Estimated by a model fitted to DFT

Q: What does ML-predicted r2SCAN give for the Br interstitial in charge state +1 in Y3Al5O12 (space group Ia-3d) (garnet)?
A: The diffusion barrier is 1.13 eV.

Task: estimate the ML-predicted r2SCAN result for the +3 state of Cr interstitial in ZnTe (space group F-43m) (zinc-blende).
Answer: energy barrier for diffusion (excluding formation) 1.13 eV